LaZrN2 in P6/mmm was studied in ML-r²SCAN+rVV10, where its predicted band gap equals 0.00 eV. Within ML-r²SCAN, quasi-harmonic to first order, Ir3Sb2Te6 in R-3 is found to have an α_V/3 at room temperature (r2SCAN) of 9.0 10⁻⁶/K. The (10-11) surface of SnO in P-6m2 was studied in ML-RPBE, where its RPBE-calculated oxygen adsorption energy ΔE_O* equals 1.01 eV. Within ML-r²SCAN, Tl2Mo9S11 in R-3 is found to have a bulk elastic modulus of 53 GPa. Within ML-HSE06, non-crystalline Si54Sb46 (remark: a learned potential made the glass) is found to have a predicted band gap excluding tail states of 1.54 eV. BeInN in Cmmm was studied in ML-r²SCAN+rVV10, where its plasma energy ħω_p equals 4.84 eV. Within ML-r²SCAN with HSE06's shift, non-crystalline 29.2K2O·54SiO2·16.8P2O5 (remark: a learned potential made the glass; this method failed a lab check) is found to have a predicted E_Tauc of 6.37 eV. the CaSnO3–BaxPb1−xTiO3 (x = 0.5) heterointerface (substrate: Ba0.5Ca0.5HfO3(001)) was studied in an ML model of a dielectric-dependent hybrid + spin-orbit coupling (remark: this method failed a lab check), where its conduction band discontinuity ΔE_c (positive if higher in the second layer) equals -0.38 eV.